Properties predicted by machine learning (not simulated directly)

formula  method  remark  result
Fm-3m CaF2(111)/Immm Na2PtO2(001) heterointerface, coincidence cell 2  ML-r2SCAN+rVV10 with HSE06 band edges  -  valence-band offset (CaF2 minus Na2PtO2) -5.70 eV
a-S41Te37W22  ML-r2SCAN+rVV10  a learned potential made the glass  elastic modulus 30.0 GPa